Values estimated by a neural network for possibly hypothetical materials.

With ML-r2SCAN meta-GGA, we obtain for a neutral missing Au atom in orthorhombic RbAu2S3 (Cmcm) (Au-rich growth conditions) a ΔEf of 0.96 eV. Calculations on hexagonal Fr3Mo2Br9 (P6_3/mmc) with ML-r²SCAN+U+rVV10 yield a CBM effective mass of 2.9 m0. With ML-r²SCAN+rVV10, we obtain for triclinic NaI·2H2O (P-1) a B0 of 14.5 GPa. With ML-r2SCAN meta-GGA, we obtain for Ru11TcO47Br (P1) an E_form of -0.72 eV atom⁻¹. Calculations on a (01-1)-oriented triclinic Ho2MnB8W surface (P-1) (from the bulk band edges) with ML-r2SCAN meta-GGA (remark: 4f levels left out) yield an ionisation energy of 4.27 eV. With ML-r²SCAN+U, we obtain for trigonal MnMgIrO6 (P-31c) an intraband plasma frequency of 0.88 eV. With ML-r²SCAN and r²SCAN+rVV10, we obtain for monoclinic Cd5SeS4 (P2_1) an ε∞ of 5.62. Calculations on tetragonal Ca2Pd3GaSi4 (P-4m2) with ML-r2SCAN meta-GGA yield an E_form of -0.67 eV atom⁻¹. Calculations on tetragonal Y3ScCrN2 (P4/nmm) with ML-HSE06 hybrid DFT yield an estimated electronic band gap of 0.00 eV. With ML-r²SCAN+rVV10 with HSE06 band edges, we obtain for the cation-ordered rock-salt Li3NbO4(100)/kesterite Cu2ZnSnS4(001) heterointerface, coincidence cell 2 a valence band offset of Li3NbO4 with respect to Cu2ZnSnS4 of -2.96 eV. Calculations on HfSn on top of InGaP2(110) with ML-r²SCAN with HSE06 band edges (remark: this method failed a lab check) yield a Schottky barrier to the conduction band of 0.74 eV. Calculations on amorphous Si61Ti23Y16 oxide with ML-r2SCAN meta-GGA (remark: a learned potential made the glass) yield a formation energy of -3.09 eV atom⁻¹. With an ML model of the study of a defect (r²SCAN, against HSE06's band edges), we obtain for the Cu interstitial in orthorhombic SrMgSi (Pnma) (remark: further charges may be stable) a defect formation enthalpy at mid-gap EF under the growth conditions most favourable to the defect of 1.30 eV. With ML-r²SCAN+rVV10, we obtain for a neutral missing Se atom in tetragonal MnCd2Co2GeSe8 (I-4) (Se-rich growth conditions) a ΔEf of 2.31 eV. With ML-HSE06 with spin–orbit coupling, we obtain for the InGaP (In fraction 0.125)/AlAsP (P fraction 0.125) heterojunction (substrate: In0.25Ga0.75As(001)) (remark: this method failed a lab check) a valence band offset of In0.125Ga0.875P with respect to AlAs0.875P0.125 of 0.32 eV. With ML-r2SCAN meta-GGA, we obtain for Ti3VMo4 (Immm) an intraband plasma frequency of 5.52 eV.